# Properties predicted by machine learning for materials that may not exist (not first-principles results)

compound, symmetry, case, functional, remark, result
Cu2MgSnTe4, P-42m, -, ML-r2SCAN+rVV10, -, predicted band gap 0.00 eV
TmTl(100)/SrMoO4(001) contact, -, -, ML-r2SCAN+rVV10 with HSE06 band edges, this method failed a lab check; 4f levels left out, electron barrier 0.48 eV
In(101) in contact with Y2SiO5(−111) (X2 oxyorthosilicate structure), -, -, ML-r2SCAN+rVV10 with HSE06 band edges, -, electron barrier 2.60 eV
amorphous Se0.51Te0.21Ge0.18Si0.1, -, -, ML-HSE06 hybrid DFT, a learned potential made the glass, predicted gap without tail states 1.97 eV
C14H10FAsO2, P21, -, ML-r2SCAN+rVV10, -, mean electron effective mass 6.0 m_e
Sc3RuFe2, P4/mmm, -, ML-r2SCAN meta-GGA, -, plasma frequency 4.09 eV
Bi7Ta3O18, P1, -, ML-HSE06 hybrid DFT, -, predicted band gap 3.59 eV
ordered Ga0.25Al0.75P, P-43m, v_P, ML-DD-RSH-CAM, further charges may be stable, transition level above valence band (+1/0) 1.68 eV
Li2MnZrS4, I-4, Zr_Mn, ML-r2SCAN with HSE06 band edges, further charges may be stable, transition level above valence band (+1/0) 2.40 eV
film of tetragonal HfO2(100) on SrSiO3(11-1), -, -, ML-r2SCAN+rVV10, this method failed a lab check, work of separation 1.25 J/m²
La(111) on Pd2Si(10−11) (Fe2P structure), -, -, ML-r2SCAN+rVV10, this method failed a lab check, work of separation 2.95 J/m²
Ag2MgGeTe4, I-42m, Sb_Ge, ML-r2SCAN+rVV10 with HSE06 band edges, further charges may be stable, transition level above valence band (+1/0) 0.42 eV
Ac7Y8Cu7S23, P21/m, -, ML-r2SCAN meta-GGA, -, hole mass 1.66 m_e
amorphous As91Sc9 oxynitride with 33% N, -, -, ML-HSE06 hybrid DFT, a learned potential made the glass, predicted gap with tail states 3.28 eV
Li6Sc4In8Co2O19, R-3, (10-11) face, ML-RPBE, -, adsorption energy of H by RPBE -0.34 eV
amorphous Se0.44As0.29Te0.16Ge0.11, -, -, ML-r2SCAN+D3, a learned potential made the glass, formation energy -0.03 eV/atom
"amorphous silicon magnesium oxynitride (Mg/(Si+Mg) = 0.3, N/(N+O) = 0.66)", -, -, ML-r2SCAN+rVV10, a learned potential made the glass, density 2.91 g/cm³
InP0.0625Sb0.9375/CdSe0.5Te0.5 grown on InAs(001), -, -, ML-HSE06 + SOC, this method failed a lab check, electron barrier from the first layer into the second -0.11 eV
Dy3CuGeS7, P63, -, ML-r2SCAN+rVV10, -, formation energy -1.71 eV/atom
ScTi5Ir6, Immm, -, ML-r2SCAN meta-GGA, -, phonon-limited resistivity at 300 K 38.0 μΩ cm
CdUMo4O16, P2/c, -, ML-r2SCAN meta-GGA, -, hole mass 6.1 m_e
ScZn3, R3m, -, ML-r2SCAN meta-GGA, -, bulk modulus 91 GPa
Ca7CuPt2O12, C2, at 300 K, ML-r2SCAN meta-GGA, -, isotopically pure lattice thermal conductivity 2.87 W/(m K)
"amorphous silicon magnesium oxynitride (Mg/(Si+Mg) = 0.36, N/(N+O) = 0.5)", -, -, ML-r2SCAN meta-GGA, a learned potential made the glass, static dielectric constant 8.6
"amorphous silicon tin titanium oxynitride (Sn/(Si+Sn+Ti) = 0.28, Ti/(Si+Sn+Ti) = 0.26, N/(N+O) = 0.2)", -, -, ML-r2SCAN+rVV10, a learned potential made the glass, formation energy -2.36 eV/atom
Ca2GaTaO6, Fm-3m, -, ML-r2SCAN meta-GGA, -, shear modulus 101 GPa
GeC3N2H6S, P-1, -, ML-r2SCAN+rVV10, without LO-TO splitting, highest zone-center phonon frequency 3373 cm-1
Fe3CrV4O16, P2/m, -, ML-r2SCAN+U, without LO-TO splitting, highest zone-center phonon frequency 976 cm-1
lanthanum (La), P63/mmc, dilute Sn impurity, ML-r2SCAN meta-GGA, -, heat of solution from its element -1.78 eV
Be2GeSiAs4, Pc, -, ML-r2SCAN+rVV10, -, hole mass 0.35 m_e
"P4/nmm LaOF(100) on C2/m Ga2O3(100), fit 2", -, -, ML-r2SCAN+rVV10, this method failed a lab check, work of separation 0.89 J/m²
Sm(0001)/cubic PbTiO3(100) contact, -, -, ML-r2SCAN+rVV10 with HSE06 band edges, this method failed a lab check; 4f levels left out, electron barrier 0.07 eV